Estimates, from a fitted model

For each compound: ML-estimated enthalpy of formation [eV per atom]; ML-estimated polycrystalline shear modulus [gigapascals]; ML-estimated bulk modulus [GPa]
Li3AlI6 = -1.21 6.8 13.7
Cl5CsMgS2Sm2 = -2.38 15.5 27.7
NiH2SeO5 = -1.04 29.8 54
Y6TeO12 = -3.48 79 162
Mg3As5 = -0.44 30.2 48.1
CsLaF4 = -3.98 19.6 44.0
GdIO = -2.96 23.6 38.1
ErScNi4 = -0.50 60 141
Zr0.06Ti2.94B4 (Immm) = -0.98 206 223
YbOsCl7 = -1.36 7.5 13.7
Ti7Ni10 = -0.38 41.1 159
Ti0.83Nb0.17O0.0021 = -0.02 39.0 110
Ge3Ir = -0.11 54 129
Ba0.87K0.13O2 = -2.08 27.4 66
TlF5 = -1.26 12.1 18.6
CoRuO3 = -1.22 69 214